monoclinic Ru2O(100) surface (space group C2/m) by ML-PBEsol -> E_vac − EF 5.44 eV
hexagonal NaMnWO5(10-10) surface (space group P-6) by ML-r²SCAN -> ionisation energy 5.57 eV
Sb (0001) on a Mo-terminated CuAl2-structured Mo2B (001) substrate by ML-r²SCAN+rVV10 (remark: this method failed a lab check) -> ideal work of separation (W_sep) 2.26 J m⁻²
melt-quenched amorphous Ta2O5/GeO2-doped SiO2 (9.9 mol% Ta2O5 and 2.2 mol% GeO2) by ML-r²SCAN+rVV10 (remark: a learned potential made the glass) -> mass per unit volume 3.23 g/cm³
amorphous Sb22Si64Se14 by ML-r²SCAN+rVV10 (remark: a learned potential made the glass) -> mass per unit volume 3.93 g/cm³
tetragonal Ra2H2Te (space group I4/mmm) by ML-r²SCAN+rVV10 -> hole effective mass mh* 0.66 m₀
tetragonal Zn11ScS8Se4 (space group P4mm) by ML-r²SCAN+rVV10 -> formation energy from the elements -0.94 eV per atom
triclinic Ni3Sb5Pd2Br5O10 (space group P-1) by ML-r²SCAN+rVV10 (remark: without LO-TO splitting) -> highest phonon wavenumber at q = 0 (without LO–TO splitting) 749 1/cm